# Learned estimates of DFT results for known or invented materials

rhombohedral Rb2BiMoO4(PO4) in R3 by ML-DFT (r2SCAN) => estimated band gap 3.77 eV
ScPd on InGaAs2(110) by ML-DFT (r2SCAN) => interfacial energy -0.09 J m-2